Machine-learning estimates, not calculations

* 4H-SiC, Te substituting for C in the first coordination shell of the Si_C substitutional defect: estimated HSE06 stabilization energy of the pair in Si_C(0) + Te_C(+2) → Si_C–Te_C(+2) -0.02 eV
* α-Al2O3, Sn_Al-Zr_Al pair: estimated HSE06 defect-pair binding energy for Sn_Al(+1) + Zr_Al(+1) → Sn_Al–Zr_Al(+2) -0.39 eV
* monoclinic HfO2, I_O-Y_Hf complex: estimated HSE06 pair binding energy at total charge +4 1.55 eV
* wurtzite GaN, substitutional Sn on the Ga site adjacent to Ni on the Ga sublattice: ML-estimated HSE06 binding energy (positive if they attract) (Fermi level at the valence band's top) -0.17 eV
* zinc-blende CdTe, Sr on the Cd sublattice and Cl at a site normally held by Te on neighbouring sites: surrogate HSE06 binding energy when E_F lies at the conduction band's bottom 0.41 eV
* ZnO (space group P63mc), migration of interstitial Si, wurtzite, charge 0: estimated r2SCAN kinetic barrier to long-range diffusion 0.98 eV
* 2H-AlN, Ga_Al-C_i pair: ML-HSE06 binding energy (Fermi level at mid-gap) 0.1 eV
* Si-I, Ga-on-Si substitution adjacent to a single W atom replacing Si: surrogate HSE06 binding energy when E_F lies at the valence band's top 1.33 eV
* Hf0.5Zr0.5O2 in hafnia's polar orthorhombic form, with Hf and Zr in alternate (001) planes, Be on Hf's site next to Mg on Zr's site: ML-estimated HSE06 pair binding energy at total charge 0 1.88 eV
* α-quartz SiO2, one N atom in an interstitial position adjacent to the Ga-on-O substitution: estimated HSE06 binding energy (positive if they attract) (Ga_O(+1) + N_i(0) → Ga_O–N_i(+1)) 3.53 eV
* monoclinic Ga2O3, Y on the Ga sublattice paired with C occupying one O site at nearest-neighbour distance: ML-HSE06 (remark: shallow levels aren't counted) 0/-1 ionization level above the VBM 3.68 eV
* anatase TiO2 (space group I41/amd), complex of the Ti vacancy and a vacancy on the Ti site: estimated HSE06 binding energy (positive if they attract) (v_Ti(0) + v_Ti(0) → v_Ti–v_Ti(0)) 0.9 eV
* diamond, aluminum at a carbon site paired with an Au_C substitution: estimated HSE06 binding energy of the +2 complex 4.11 eV
* bulk 2H-WS2, one K atom in an interstitial position paired with a single Ca atom replacing W at nearest-neighbour distance: estimated HSE06 (remark: shallow levels aren't counted) energy of the 0/-1 transition below the conduction band bottom 1.3 eV